{"compound": "(110)-oriented cubic PtBi4 surface", "space_group": "Ia-3d", "method": "ML-r²SCAN+rVV10", "surface energy [J/m2]": 0.49}
{"compound": "monolayer ZrS2 on TiTe2", "method": "ML-r²SCAN+rVV10 with HSE06 band edges", "remark": "this method failed a lab check", "electron barrier [eV]": 0.28}
{"compound": "triclinic Bi25GaO39", "space_group": "P1", "system": "point defect Ni_Ga, in the growth that favours it most", "method": "ML-r²SCAN with HSE06 band edges", "remark": "further charges may be stable", "formation energy with Fermi level in mid gap [eV]": 0.76}
{"compound": "(100)-oriented tetragonal SrRhSi surface", "space_group": "P4/nmm", "method": "ML-r²SCAN+rVV10", "work function [eV]": 3.23}
{"compound": "Ir(001) deposited on NaF(110) (rock salt type)", "method": "ML-r²SCAN+rVV10 with HSE06 band edges", "electron barrier [eV]": 3.98}
{"compound": "trigonal CoSnNbO6", "space_group": "P-31m", "method": "ML-HSE06 hybrid DFT", "estimated band gap [eV]": 3.37}
{"compound": "Sc5Ni9Zr7", "space_group": "P-6", "method": "ML-r2SCAN meta-GGA", "plasma frequency [eV]": 1.88}
{"compound": "interface of β-Al1.25In0.25Ga0.5O3 with β-Al0.5In0.25Ga1.25O3 on a (010) β-In0.5Ga1.5O3 substrate", "method": "an ML model of a dielectric-dependent hybrid with spin–orbit coupling", "remark": "this method failed a lab check", "electron barrier from the first layer into the second [eV]": -0.47}
{"compound": "orthorhombic Cs3CdI5", "space_group": "Pnma", "system": "point defect Se_I", "method": "an ML model of the study of a defect (r²SCAN+rVV10, against HSE06's band edges)", "remark": "further charges may be stable", "defect's formation energy in mid-gap, under the growth that favours it [eV]": 0.75}
{"compound": "rhombohedral Ba3As2O8(0001) with a cubic Laves phase NdPt2(100) overlayer", "method": "ML-r²SCAN+rVV10 with HSE06 band edges", "remark": "this method failed a lab check; 4f levels left out", "electron barrier [eV]": 0.99}
{"compound": "trigonal Ca10(PO4)6Se", "space_group": "P-3", "system": "at 300 K", "method": "ML-r2SCAN meta-GGA", "isotopically pure lattice thermal conductivity [W/(m K)]": 1.19}
{"compound": "orthorhombic Cs7SbTe2", "space_group": "Cmc21", "method": "ML-r²SCAN+rVV10", "electron effective mass [m_e]": 0.32}
{"compound": "NiAl(110) on Li2SiO3(100) (lithium metasilicate structure)", "method": "ML-r²SCAN+rVV10 with HSE06 band edges", "electron barrier [eV]": 3.24}
{"compound": "BeTe", "space_group": "P63mc", "system": "Al on Be's site", "method": "ML-r²SCAN with HSE06 band edges", "remark": "further charges may be stable", "transition level above valence band (+1/0) [eV]": 2.37}
{"compound": "triclinic ordered Mo0.5W0.5Pb2S3O3", "space_group": "P-1", "method": "ML-r²SCAN+rVV10", "bulk modulus [GPa]": 32.6}
{"compound": "(201)-oriented tetragonal Zr2AlSi2 surface", "space_group": "P4/mbm", "method": "ML-r2SCAN meta-GGA", "work function [eV]": 4.21}